Surrogate-model predictions

ML-estimated r2SCAN+rVV10 run on V6C5(0001)/Yb(111) finished: work of separation = 3.07 J/m²
ML-estimated r2SCAN+rVV10 run on LaPt2(100)/WB2(0001) finished: work of separation = 3.71 J/m²